Machine-learning estimates, not calculations

At the estimated r2SCAN+rVV10 level, I4/mmm Sr4As2O(001) on Fm-3m YN(100) shows an interfacial work of separation of 0.64 J/m².
At the estimated r2SCAN+rVV10 level, tetragonal CaHCl (001)/cubic IrAs3 (100) shows an interfacial work of separation of 0.24 J/m².
According to estimated r2SCAN+rVV10, cubic Pt (100)/cubic YbIn (111) has an interfacial work of separation of 3.95 J/m².
At the estimated r2SCAN+rVV10 level, cubic PrB6 (111)/cubic Na2Te (111) (remark: this method failed a lab check: work of separation) shows an interfacial work of separation of 0.4 J/m².
At the estimated r2SCAN+rVV10 level, cubic LaSn3 (110)/hexagonal Mo2GaC (10-12) shows an interfacial work of separation of 2.11 J/m².
At the estimated r2SCAN+rVV10 level, orthorhombic TiSi (001)/orthorhombic ZrSi (001) shows an interfacial work of separation of 2.57 J/m².
According to estimated r2SCAN+rVV10, hexagonal HfB2 (10-11)/cubic HoAs (100) has an interfacial work of separation of 1.76 J/m².
At the estimated r2SCAN+rVV10 level, R-3m RbLuO2(10-14) on P3221 SiO2(01-11) shows an interfacial work of separation of 0.93 J/m².
According to estimated r2SCAN+rVV10, orthorhombic ZrPtGe (101)/orthorhombic Cu3Ge (001) has an interfacial work of separation of 2.54 J/m².
According to estimated r2SCAN+rVV10, CuAu(101) on Mo2C(110) (ζ-Fe2N structure) (remark: this method has passed no lab check, and failed one on pairs that react) has an interfacial work of separation of 3.22 J/m².
At the estimated r2SCAN+rVV10 level, tetragonal LuVO4 (100)/hexagonal In2Se3 (10-10) shows an interfacial work of separation of 0.43 J/m².
At the estimated r2SCAN+rVV10 level, tetragonal TiAl (101)/cubic K2SnCl6 (110) (remark: this method failed a lab check: work of separation) shows an interfacial work of separation of 1.27 J/m².
According to estimated r2SCAN+rVV10, monoclinic SrAl4O7 (001)/cubic Na2O (110) has an interfacial work of separation of 1.51 J/m².
According to estimated r2SCAN+rVV10, tetragonal GeO2 (110)/cubic HfO2 (110) has an interfacial work of separation of 1.7 J/m².
According to estimated r2SCAN+rVV10, Pm-3m CsPbF3(110) on Pbcn AlTaO4(010) has an interfacial work of separation of 1.05 J/m².
At the estimated r2SCAN+rVV10 level, cubic CoGa (111)/tetragonal CoSn2 (110) shows an interfacial work of separation of 2.77 J/m².
At the estimated r2SCAN+rVV10 level, cubic NbN (100)/orthorhombic BaZnF4 (010) (remark: this method failed a lab check: work of separation) shows an interfacial work of separation of 0.67 J/m².
At the estimated r2SCAN+rVV10 level, cubic Cu (111)/cubic ZnSe (110) (remark: this method failed a lab check: work of separation) shows an interfacial work of separation of 1.13 J/m².
At the estimated r2SCAN+rVV10 level, tetragonal Ba2CaWO6 (101)/trigonal Pr2O3 (0001) shows an interfacial work of separation of 1.02 J/m².
At the estimated r2SCAN+rVV10 level, cubic Rh (111)/rhombohedral RbTbS2 (10-11) (remark: this method failed a lab check: work of separation) shows an interfacial work of separation of 1.22 J/m².
At the estimated r2SCAN+rVV10 level, rhombohedral RbSmS2 (11-20)/orthorhombic As2SO6 (001) shows an interfacial work of separation of 0.58 J/m².
At the estimated r2SCAN+rVV10 level, P4/mbm Nb3B2(100) on Pmn21 Te2SO7(010) (remark: this method failed a lab check: work of separation) shows an interfacial work of separation of 1.53 J/m².
At the estimated r2SCAN+rVV10 level, P63/mmc Zr(0001) on C2/m CoGe(100) shows an interfacial work of separation of 4.34 J/m².
At the estimated r2SCAN+rVV10 level, rhombohedral InBO3 (10-11)/trigonal GaPO4 (10-10) shows an interfacial work of separation of 1.61 J/m².